Rough figures, taken from calculations and perturbed at random

Task: estimate the approximate HSE06 result for In occupying one Hf site immediately neighbouring Lu at a site normally held by Hf in monoclinic HfO2 [P21/c] (remark: the host may rearrange around In_Hf–Lu_Hf(0)).
Answer: neutral-state association energy 0.9 eV